Estimated by a model fitted to DFT

crystal; theory; remark; interfacial work of separation [J/m²]
orthorhombic Ti₃B₄(001) on cubic La₂O₃(110); surrogate r2SCAN+rVV10; this method failed a lab check: work of separation; 1.34